Predictions of a model fitted to DFT for materials that may not exist (not calculations)

Within ML-HSE06 hybrid DFT, AlLu$_{3}$Rb$_{21}$Cl$_{7}$O$_{13}$ [P$\bar{1}$] is found to have an ε$_{inf}$ of 2.53.

Within ML-r2SCAN meta-GGA, Rb3Lu2(AsO4)3 [C2] is found to have a r2SCAN high-frequency relative permittivity of 2.90.

K8Ge8SbAs7 [P63mc] was studied in ML-r2SCAN meta-GGA, where its ε$_{inf}$ equals 7.68.

Nd2SiO5 [Pnma] was studied in ML-r2SCAN and HSE06, where its ε$_{inf}$ equals 3.52.

Within ML-r2SCAN meta-GGA, LiPaWO$_{6}$ [P3$_{1}$12, #151] is found to have a r2SCAN high-frequency relative permittivity of 5.11.

GaAlAsP [R3m, #160] was studied in ML-r2SCAN meta-GGA, where its r2SCAN high-frequency relative permittivity equals 9.0.

Within ML-HSE06, on the structure from r2SCAN, SrTi(BO$_{3}$)$_{2}$ [R-3, #148] is found to have a high-frequency dielectric constant (HSE06) of 3.47.

Within ML-r2SCAN meta-GGA, Sc$_{2}$SnSe$_{5}$ [P2/c, #13] is found to have a r2SCAN high-frequency relative permittivity of 9.9.